Estimated by a model fitted to DFT

Task: estimate the surrogate HSE06 result for a nearest-neighbor pair of substitutional W on the Hf sublattice and Ta on the Hf site in polar orthorhombic HfO2 [Pca21].
Answer: binding energy of the complex formed via Ta_Hf(-1) + W_Hf(-3) → Ta_Hf–W_Hf(-4) 0.31 eV

Q: What does ML-estimated HSE06 give for the Al_C-Li_i complex in zinc-blende SiC?
A: The complex binding energy, Al_C(-1) + Li_i(+1) → Al_C–Li_i(0) is 0.93 eV.